# Surrogate-model predictions (not first-principles results)

Formula, Functional, Remark, Result
"a-Si-Al-O-N (cation ratio Si:Al = 59:41, N/(N+O) = 0.05)", ML-r2SCAN+rVV10, a learned potential made the glass, elastic modulus 94 GPa
"In0.1875Ga0.8125As0.625Sb0.375–In0.375Al0.625As0.6875Sb0.3125 heterointerface, strained to GaAs0.9375Sb0.0625 (001)", ML-HSE06 + spin-orbit coupling, this method failed a lab check, CBO (In0.375Al0.625As0.6875Sb0.3125 relative to In0.1875Ga0.8125As0.625Sb0.375) 0.25 eV